Sc<sub>6</sub>Ni<sub>2</sub>CO (#225) by ML-r²SCAN → imaginary dielectric function ε<sub>2</sub> (interband only) at 1.5 eV 11.6
CaLa2In (Immm) by ML-r²SCAN → imaginary dielectric function ε<sub>2</sub> (interband only) at 1.5 eV 27.1
Ti<sub>3</sub>GeRe<sub>2</sub> (#123) by ML-r²SCAN → imaginary dielectric function ε<sub>2</sub> (interband only) at 1.5 eV 29.7
Nb<sub>9</sub>V<sub>6</sub>B<sub>20</sub>Ir<sub>5</sub> (#83) by ML-r²SCAN → imaginary dielectric function ε<sub>2</sub> (interband only) at 1.5 eV 32.8